Estimated by a model fitted to DFT

WC (10-10) on a ScNiBi (110) substrate; surrogate r²SCAN+rVV10 (remark: this method failed a lab check: work of separation); work of separation (WoS) 2.85 J/m^2
P42/mnm CrO2(110) on Fd-3m Ti2C(100); surrogate r²SCAN+rVV10; work of separation (WoS) 6.51 J/m^2
I4/mmm KAgO(101) on Fm-3m BaF2(110); surrogate r²SCAN+rVV10; work of separation (WoS) 0.51 J/m^2
P-1 Bi4O7(010) on C2/c LaNbO4(22-1); surrogate r²SCAN+rVV10; work of separation (WoS) 0.89 J/m^2
Ag (111) on a Sr (0001) substrate; surrogate r²SCAN+rVV10; work of separation (WoS) 1.69 J/m^2
FeB-structured TiSi (110) covered by Co (0001); surrogate r²SCAN+rVV10 (remark: this method has passed no lab check, and failed one on pairs that react); interfacial cleavage energy 3.5 J/m^2
Ca3SnO (110) on a hexagonal CdS (11-20) substrate; surrogate r²SCAN+rVV10; work of separation (WoS) 1.05 J/m^2
Co(0001) on LiAlO2(100) (γ-LiAlO2 structure); surrogate r²SCAN+rVV10 (remark: this method failed a lab check: a work of adhesion's change between two substrates); interfacial cleavage energy 0.7 J/m^2